Formula	Space group	System	Theory	Result
BaCaAl2F10	I4/mmm	at 300 K	ML-r2SCAN meta-GGA	median group velocity of heat-carrying phonons 2.58 km s⁻¹
MgAl6Zn2Sb6O21	C2, monoclinic	-	ML-r2SCAN meta-GGA	total IR intensity 22653 km/mol